Surrogate-model predictions

Q: What does ML-r2SCAN+rVV10 give for a film of CaMgC2O6 (10-14) [R-3] on BeSiN2 (010) [Pna2_1]?
A: The W_sep is 0.78 J m-2.

Q: What does ML-r2SCAN+rVV10 give for Pd(111) on TaSi2(0001) (C40 structure) (remark: this method has passed no lab check, and failed one on pairs that react)?
A: The W_sep is 4.5 J m-2.

Q: What does ML-r2SCAN+rVV10 give for a film of Ru5Si3 (110) [Pbam] on Sc3InN (110) [Pm-3m]?
A: The W_sep is 3.42 J m-2.

Q: What does ML-r2SCAN+rVV10 give for a film of Ni3Ge (111) [Pm-3m] on Ta2Se (001) [P4/nmm]?
A: The W_sep is 0.89 J m-2.

Task: estimate the ML-r2SCAN+rVV10 result for a film of HfRu (111) [Pm-3m] on RuB2 (110) [Pmmn].
Answer: W_sep 4.46 J m-2

Task: estimate the ML-r2SCAN+rVV10 result for a film of MoN (11-20) [P6_3mc] on Zn (0001) [P6_3/mmc].
Answer: W_sep 2.25 J m-2

Q: What does ML-r2SCAN+rVV10 give for Cu3Au(111) on In2O3(0001) (corundum structure) (remark: this method failed a lab check: a work of adhesion's change between two substrates)?
A: The W_sep is 2.22 J m-2.

Task: estimate the ML-r2SCAN+rVV10 result for Fm-3m TaN(100) on F-43m InSb(100) (remark: this method failed a lab check: work of separation).
Answer: W_sep 1.08 J m-2

Task: estimate the ML-r2SCAN+rVV10 result for a film of YCu5 (10-10) [P6/mmm] on Bi2O3 (10-1) [P2_1/c] (remark: this method failed a lab check: work of separation).
Answer: W_sep 1.34 J m-2

Task: estimate the ML-r2SCAN+rVV10 result for a film of CoGe (001) [C2/m] on HfRu (100) [Pm-3m].
Answer: W_sep 4.76 J m-2

Task: estimate the ML-r2SCAN+rVV10 result for a film of BaZnO2 (10-12) [P3_121] on CuCrO2 (01-12) [R-3m].
Answer: W_sep 1.54 J m-2

Q: What does ML-r2SCAN+rVV10 give for a film of HgPo (110) [Fm-3m] on Sr2GeSe4 (100) [Ama2] (remark: this method failed a lab check: work of separation)?
A: The W_sep is 0.68 J m-2.

Q: What does ML-r2SCAN+rVV10 give for a film of Ta2AlC (0001) [P6_3/mmc] on Zr5Ge3 (10-10) [P6_3/mcm]?
A: The W_sep is 4.55 J m-2.

Q: What does ML-r2SCAN+rVV10 give for a film of TiRu (100) [Pm-3m] on K2SnCl6 (100) [Fm-3m] (remark: this method failed a lab check: work of separation)?
A: The W_sep is 0.78 J m-2.

Task: estimate the ML-r2SCAN+rVV10 result for a film of V6Si5 (010) [Ibam] on TeO2 (100) [P4_12_12] (remark: this method failed a lab check: work of separation).
Answer: W_sep 3.65 J m-2

Task: estimate the ML-r2SCAN+rVV10 result for P63/mmc Mg(0001) on C2/m As2Te3(001) (remark: this method failed a lab check: work of separation).
Answer: W_sep 0.91 J m-2

Task: estimate the ML-r2SCAN+rVV10 result for a film of LaSn3 (110) [Pm-3m] on WC (11-20) [P-6m2].
Answer: W_sep 2.54 J m-2

Task: estimate the ML-r2SCAN+rVV10 result for a film of Y3Ge5 (001) [Fdd2] on BaZnF4 (010) [Cmc2_1] (remark: this method failed a lab check: work of separation).
Answer: W_sep 0.44 J m-2

Task: estimate the ML-r2SCAN+rVV10 result for a film of Ti2O (10-10) [P-3m1] on SiO2 (001) [P4_12_12] (remark: this method failed a lab check: work of separation).
Answer: W_sep 3.49 J m-2

Task: estimate the ML-r2SCAN+rVV10 result for a film of TmMg (100) [Pm-3m] on Rh (111) [Fm-3m].
Answer: W_sep 4.45 J m-2

Task: estimate the ML-r2SCAN+rVV10 result for Pa-3 PdAs2(111) on Pm-3m Ni3Si(111).
Answer: W_sep 2.74 J m-2

Q: What does ML-r2SCAN+rVV10 give for a film of Zr (0001) [P6_3/mmc] on Ru2B3 (10-12) [P6_3/mmc]?
A: The W_sep is 5.22 J m-2.

Task: estimate the ML-r2SCAN+rVV10 result for a film of HfRu (100) [Pm-3m] on Xe (111) [Fm-3m] (remark: this method failed a lab check: work of separation).
Answer: W_sep 0.46 J m-2

Q: What does ML-r2SCAN+rVV10 give for a film of Hf (0001) [P6_3/mmc] on Hf2Ge (112) [I4/mcm]?
A: The W_sep is 4.19 J m-2.